# ML estimates for materials that may not exist (not calculations)

With ML-r²SCAN, we obtain for triclinic manganese iron lead carbide Mn3Fe12Pb14C7 [P-1] a quasi-static Q_LSPR (−ε1/ε2) at 633 nm of 0.05. With ML-r²SCAN, we obtain for orthorhombic Dy3Sc3Ga5Ni3Ir3 [Pca21] a quasi-static Q_LSPR (−ε1/ε2) at 633 nm of 0.00. Calculations on tetragonal Pd-Ag-Zr compound Pd12AgZr3 [P4/mmm] with ML-r²SCAN yield a quasi-static Q_LSPR (−ε1/ε2) at 633 nm of 0.00. With ML-r²SCAN, we obtain for tetragonal La-Sc-Ti-Al compound La2Sc2TiAl [I4/mmm] a quasi-static Q_LSPR (−ε1/ε2) at 633 nm of 0.31. Calculations on orthorhombic Ba-Mg-Zn compound BaMg2Zn6 [Immm] with ML-r²SCAN yield a quasi-static Q_LSPR (−ε1/ε2) at 633 nm of 0.54. With ML-r²SCAN, we obtain for triclinic Mg-Pt compound Mg5Pt [P1] a quasi-static Q_LSPR (−ε1/ε2) at 633 nm of 1.07. Calculations on cubic Mg-Rh-Pt-Pd compound MgRhPtPd [F-43m] with ML-r²SCAN yield a quasi-static Q_LSPR (−ε1/ε2) at 633 nm of 0.65. Calculations on rhombohedral Y-Ga-Sn compound YGa5Sn [R-3m] with ML-r²SCAN yield a quasi-static Q_LSPR (−ε1/ε2) at 633 nm of 1.04. Calculations on tetragonal Ca2Ga10Cu4SnBi [P-4m2] with ML-r²SCAN yield a quasi-static Q_LSPR (−ε1/ε2) at 633 nm of 0.37. With ML-r²SCAN, we obtain for monoclinic Cr-Al compound Cr3Al8 [C2/m] a quasi-static Q_LSPR (−ε1/ε2) at 633 nm of 0.01. Calculations on Zr3Ni8Pt [R3m] with ML-r²SCAN yield a quasi-static Q_LSPR (−ε1/ε2) at 633 nm of 0.29. With ML-r²SCAN, we obtain for monoclinic Y10Ti2NbV2Zn8 [Pm] a quasi-static Q_LSPR (−ε1/ε2) at 633 nm of 0.06. With ML-r²SCAN, we obtain for Sc2Mg3Pt2 [C2/m] a quasi-static Q_LSPR (−ε1/ε2) at 633 nm of 0.51. Calculations on orthorhombic Sr-Cu-Al compound Sr6Cu2Al [Immm] with ML-r²SCAN yield a quasi-static Q_LSPR (−ε1/ε2) at 633 nm of 0.68. With ML-r²SCAN+rVV10, we obtain for cubic indium magnesium nitride In3MgN [Pm-3m] a quasi-static Q_LSPR (−ε1/ε2) at 633 nm of 0.58. Calculations on BaBi5Pd3 [I4/mcm] with ML-r²SCAN yield a quasi-static Q_LSPR (−ε1/ε2) at 633 nm of 0.25. With ML-r²SCAN, we obtain for triclinic LiSc4NiAgAu [P-1] a quasi-static Q_LSPR (−ε1/ε2) at 633 nm of 0.20. With ML-r²SCAN, we obtain for rhombohedral lithium erbium aluminum germanide Li2Er2Al6Ge5 [R-3m] a quasi-static Q_LSPR (−ε1/ε2) at 633 nm of 0.03. With ML-r²SCAN, we obtain for tetragonal Co-Ir-Al compound CoIr6Al [P4/mmm] a quasi-static Q_LSPR (−ε1/ε2) at 633 nm of 0.31. With ML-r²SCAN, we obtain for orthorhombic Ni-Cu-Al compound Ni2Cu3Al5 [Ibam] a quasi-static Q_LSPR (−ε1/ε2) at 633 nm of 0.11. With ML-r²SCAN, we obtain for trigonal Hf-Zr-Mn-Ir compound Hf2Zr2MnIr [P3221] a quasi-static Q_LSPR (−ε1/ε2) at 633 nm of 0.06. With ML-r²SCAN, we obtain for orthorhombic nickel palladium germanide NiPd2Ge3 [Cmcm] a quasi-static Q_LSPR (−ε1/ε2) at 633 nm of 0.27. Calculations on hexagonal Zr-Nb-Al compound Zr2Nb2Al3 [P6/mmm] with ML-r²SCAN yield a quasi-static Q_LSPR (−ε1/ε2) at 633 nm of 0.18. Calculations on orthorhombic Ca-Cu-Al compound CaCu6Al6 [Immm] with ML-r²SCAN yield a quasi-static Q_LSPR (−ε1/ε2) at 633 nm of 0.28. Calculations on tetragonal erbium nickel germanide ErNi2Ge2 [I4/mmm] with ML-r²SCAN yield a quasi-static Q_LSPR (−ε1/ε2) at 633 nm of 0.08. With ML-r²SCAN, we obtain for orthorhombic lithium copper silver fluoride Li3Cu2Ag4F12 [Fddd] a quasi-static Q_LSPR (−ε1/ε2) at 633 nm of 0.03. With ML-r²SCAN, we obtain for tetragonal Zn-Ni-Ga compound Zn2NiGa4 [I4/mmm] a quasi-static Q_LSPR (−ε1/ε2) at 633 nm of 0.43. With ML-r²SCAN, we obtain for orthorhombic Sc-Rh-Ag compound Sc3RhAg [Cmcm] a quasi-static Q_LSPR (−ε1/ε2) at 633 nm of 0.33. Calculations on orthorhombic Ba-Mg-V-Ag compound Ba6Mg5VAg4 [Pnma] with ML-r²SCAN yield a quasi-static Q_LSPR (−ε1/ε2) at 633 nm of 0.69. With ML-r²SCAN, we obtain for Sr3La24HfZr7Pt16Pb21 [P1] a quasi-static Q_LSPR (−ε1/ε2) at 633 nm of 0.00. With ML-r²SCAN, we obtain for Cs8In4S3 [Imma] a quasi-static Q_LSPR (−ε1/ε2) at 633 nm of 0.00. Calculations on monoclinic Ni-Mg-In compound Ni4MgIn [C2/m] with ML-r²SCAN yield a quasi-static Q_LSPR (−ε1/ε2) at 633 nm of 0.44.